La3NiPt in R3 by ML-DFT (r2SCAN) → enthalpy of formation -0.60 eV/atom